Q: What does ML-r2SCAN+rVV10 with HSE06 band edges give for an Au(001) coating on SnO2(110)?
A: The electron barrier is 0.0 eV.

Task: estimate the ML-DFT (r2SCAN) result for InLaO3 (#185) (remark: without LO-TO splitting).
Answer: top optical phonon 610 cm-1

Q: What does ML-DFT (r2SCAN) give for MoNi3Zn10Ti4Ta34 (#229)?
A: The plasma frequency is 2.6 eV.

Task: estimate the ML-r2SCAN, quasi-harmonic to first order result for TaFeSi2 (P21).
Answer: mean linear thermal expansion at 300 K by r2SCAN 8 10⁻⁶/K